Neural-network predictions (not calculations).

With ML-r2SCAN, we obtain for HfPdP [P-62m, #189] a phonon-limited resistivity at 300 K of 117 μΩ cm.

With ML-r2SCAN, we obtain for Pd14InSb [I4/mmm, #139] a plasma frequency of 3.87 eV.

Calculations on the La5GeAu2(100) surface [Pbam, #55] with ML-r²SCAN+rVV10 yield a work function of 2.75 eV.

Calculations on FeNIrPd [P4mm, #99] with ML-r2SCAN yield a bulk modulus of 233 GPa.

With ML-r2SCAN, we obtain for a-Al2O3 with an Au3La overlayer (remark: a learned potential made the glass; this method failed a lab check) an effective work function of 3.77 eV.

Calculations on CoSi2 (111)/h-BN monolayer with ML-r²SCAN+rVV10 yield a unrelaxed work of separation of 0.29 J/m².

Calculations on Ba6In3Sb3RhO20 [P4/nmm, #129] with ML-HSE06 yield an estimated band gap of 1.64 eV.

With ML-r²SCAN+rVV10, we obtain for the Li3CoFeS4(01-2) surface [P1, #1] (from the bulk band edges) an ionization energy of 5.37 eV.

With ML-r2SCAN, we obtain for Ca2AuGe [P4/mmm, #123] a shear modulus of 28.8 GPa.

With ML-r2SCAN, we obtain for Pd3Pb2As [Cmc21] a bulk modulus of 96 GPa.

With ML-PBEsol, we obtain for Ta4PtC4 [I4/m, #87] a shear modulus of 138 GPa.

Calculations on TiIr3Fe2 [P6/mmm, #191] with ML-r2SCAN yield a formation energy of -0.37 eV/atom.